Neural-network predictions for possibly hypothetical materials (not simulated directly):

Compound & Space group & Case & Method & Remark & Result \\
\hline
Sc4CSb2N & P-3m1 & - & ML-r2SCAN meta-GGA & - & best-axis ρλ 10.9 ×10⁻¹⁶ Ω m² \\
tetragonal Ag2BeSnS4 & I-4 & - & ML-r2SCAN+rVV10 shifted to the HSE06 gap & - & n(E ⊥ c) at 589 nm 2.80 \\
orthorhombic Ca2Sn & Pnma & point defect In(Sn), in the growth regime where the defect forms most readily & ML-r2SCAN with HSE06 band edges & further charges may be stable & ΔEf(q = 0) with the Fermi energy at the VBM 0.21 eV \\
LaCu2(0001)/NdTe(100) interface & - & - & ML-r2SCAN+rVV10 & - & work function difference (LaCu2 minus NdTe) 1.37 eV \\
triclinic Ba12U3PaOs4N24 & P-1 & - & ML-HSE06 hybrid DFT & - & estimated min. direct gap (incl. SOC) 1.20 eV \\
tetragonal Sr5Ga2Sb & I4/mcm & - & ML-r2SCAN meta-GGA & - & single-crystal elastic constant C12 17 GPa \\
rhombohedral K2LiScF6 & R-3 & - & ML-r2SCAN meta-GGA & - & hole effective mass along [001] 7.2 m0 \\
Na2MgPbF6 & P21/c & - & ML-r2SCAN meta-GGA & - & estimated lowest direct bandgap 5.57 eV \\
Li5TaMo5Se8 & P1 & at 300 K & ML-r2SCAN meta-GGA & - & isochoric volumetric heat capacity 2.04 MJ/(m³ K) \\
cubic Ca3Pt4Al4(100) surface & I-43m & - & ML-r2SCAN meta-GGA & - & isotropic part of the surface stress tensor (positive for tension) 0.49 N/m \\
monoclinic Mg2MnSn2O8 & C2/m & - & ML-r2SCAN+U & - & minimal lattice thermal conductivity (k_min) 1.50 W m-1 K-1 \\
orthorhombic Rb2ZnCl4 & Pnma & - & ML-r2SCAN+SOC & - & r2SCAN gap with SOC 5.23 eV \\
orthorhombic Ir6Si5B & Immm & - & ML-r2SCAN meta-GGA & - & daylight transmittance of a 10 nm film 32.2 % \\
rhombohedral Bi2Se2S & R-3m & - & ML-DD-r2SCANH with spin-orbit coupling & - & excess of the smallest direct bandgap over the fundamental bandgap at the DD-r2SCANH level 0.000 eV \\
SrO2 & C2/c & - & ML-r2SCAN meta-GGA & - & ∂Eg/∂p 25 meV/GPa \\
triclinic GeH2TeO6 & P1 & - & ML-r2SCAN meta-GGA & - & estimated rate of change of the minimum vertical gap with the natural logarithm of volume -3.49 eV \\